# Values estimated by a neural network for real and hypothetical materials

| Crystal | Space group | Case | Theory | Result |
|---|---|---|---|---|
| Ag2 Ge1 Mg1 S4 (110) | No. 82 | - | ML-RPBE | adsorption energy of OH calculated with the RPBE functional 0.42 eV |
| Mn1 Te2 (122) | No. 25 | - | ML-RPBE | H adsorption energy (RPBE) 0.48 eV |
| ZrSc2Cr9 | R-3m | (0001) surface | an ML model of the study of adsorption in HSE06 (starting from r2SCAN's structures) | HSE06-calculated nitrogen adsorption energy ΔE_N -2.32 eV |
| Ag4 Au4 Ba3 (150) | No. 71 | - | ML-RPBE | O adsorption energy (RPBE) 0.08 eV |
| Ba2 Bi1 Sn6 (11-22) | No. 164 | - | an ML model of the study of adsorption in HSE06+D4 (starting from r2SCAN's structures) | E_ads of CO (HSE06+D4) -0.42 eV |
| Sc2PtAg | P4/mmm | (001) surface | ML-RPBE | O adsorption energy (RPBE) -2.61 eV |
| D03 Fe3Cr (110) | - | - | ML-RPBE | O adsorption energy (RPBE) -1.18 eV |
| Pd1 Te2 (100) | No. 205 | - | ML-RPBE | adsorption energy of OH calculated with the RPBE functional 1.02 eV |